Estimates for ideal, clean interfaces

* hexagonal Hf5Ge3(0001)/trigonal Ta2C(0001) interface: ML-r²SCAN+rVV10 ideal work of separation 4.35 J/m²